* amorphous Ni oxynitride with 5% N: ML-r2SCAN (remark: a learned potential made the glass) predicted electronic gap counting tail states 2.48 eV
* S0.45Se0.31Ge0.17Ga0.07 glass: ML-r2SCAN+D3 (remark: a learned potential made the glass) predicted gap without tail states 1.86 eV
* Ga0.93Y0.07Ox glass: ML-r2SCAN (remark: a learned potential made the glass) predicted electronic gap counting tail states 3.22 eV
* amorphous Al63Si37 oxide: ML-HSE06 (remark: a learned potential made the glass) predicted electronic gap counting tail states 5.58 eV